Task: estimate the ML-r2SCAN+rVV10 result for ZrAl3(001) (I4/mmm) covered by LuRh2(110) (Fd-3m) (remark: this method failed a lab check).
Answer: work of separation per unit area 4.28 J/m^2

Task: estimate the ML-DFT-r2SCAN result for FeCo3Ge4 (space group R3, no. 146).
Answer: K0 158 GPa

Task: estimate the ML-DFT-r2SCAN result for an amorphous SiO2/HfO2 gate stack with 75% P–25% U oxide dipole layer (remark: a learned potential made the glass; this method failed a lab check; the HfO2 is largely crystalline).
Answer: ΔVth -0.533 V

Task: estimate the ML-DFT-r2SCAN result for BiCu24As7S32 (space group Cm) (remark: without LO-TO splitting).
Answer: top zone-centre optical mode 365 cm⁻¹

Task: estimate the ML-r2SCAN+rVV10 with HSE06 band edges result for monolayer TiS3 on Mo(111) (remark: this method failed a lab check).
Answer: φBn 0.05 eV

Q: What does ML-HSEsol give for ZnSiAsP (space group I2_12_12_1, no. 24)?
A: The static dielectric constant is 11.2.

Task: estimate the ML model of the study of adsorption in HSE06+D4 (starting from r2SCAN+rVV10's structures) result for a (010)-oriented As4Te3S3 surface (space group Pmc2_1, no. 26).
Answer: CO adsorption energy (HSE06+D4) -0.15 eV

Q: What does ML-DFT-r2SCAN give for a (112)-oriented Sr3YbGe4Pd4 surface (space group Pmmm, no. 47)?
A: The surface energy γ is 0.88 J/m^2.